Surrogate-model predictions for possibly hypothetical materials (not first-principles results)

We ran ML-r2SCAN meta-GGA on LaNbO4 (Cmc21) and found that its Fröhlich polaron constant α of conduction electrons is 4.3.